A fitted model's guesses for real and hypothetical materials:

LaMgAu2Ga2 (P-3m1) was studied in ML-r²SCAN, where its transverse sound velocity equals 2.03 km/s.

Hf3SnGe12O32 (Pnnm) was studied in ML-r2SCAN shifted to the HSE06 gap, where its Δn(λ → ∞) equals 0.053.